# Neural-network predictions (not simulated directly)

[ML-r2SCAN with spin–orbit coupling] BKNaP2Rb (C2/m): band gap E_g including spin-orbit coupling (r2SCAN) = 2.1 eV
[ML-r2SCAN with spin–orbit coupling] As2Ca3 (R-3c): band gap E_g including spin-orbit coupling (r2SCAN) = 1.6 eV
[ML-r2SCAN with spin–orbit coupling] Ag2BaF6Hg (P2_1/c): band gap E_g including spin-orbit coupling (r2SCAN) = 1.6 eV
[ML-r2SCAN with spin–orbit coupling] Cl4OW (I4/m): band gap E_g including spin-orbit coupling (r2SCAN) = 2.0 eV
[ML-r2SCAN with spin–orbit coupling] Al2O9ScY3 (P-3m1): band gap E_g including spin-orbit coupling (r2SCAN) = 4.3 eV
[ML-r2SCAN with spin–orbit coupling] Bi2Cs3S12Sb3 (P2_1/c): band gap E_g including spin-orbit coupling (r2SCAN) = 1.7 eV
[ML-r2SCAN with spin–orbit coupling] Rb3Hf2ZrS6F3 (P21/m): band gap E_g including spin-orbit coupling (r2SCAN) = 1.8 eV
[ML-r2SCAN with spin–orbit coupling] CsAgSe (C2/m): band gap E_g including spin-orbit coupling (r2SCAN) = 1.4 eV
[ML-r2SCAN with spin–orbit coupling] Al2Mg2Se5 (R-3): band gap E_g including spin-orbit coupling (r2SCAN) = 2.1 eV
[ML-r2SCAN with spin–orbit coupling] Fr3GaS3 (C2/m): band gap E_g including spin-orbit coupling (r2SCAN) = 2.9 eV
[ML-r2SCAN with spin–orbit coupling] NaNdSe2 (R-3m) (remark: 4f levels left out): band gap E_g including spin-orbit coupling (r2SCAN) = 2.0 eV
[ML-r2SCAN with spin–orbit coupling] Cl2HTl3 (Cmmm): band gap E_g including spin-orbit coupling (r2SCAN) = 1.9 eV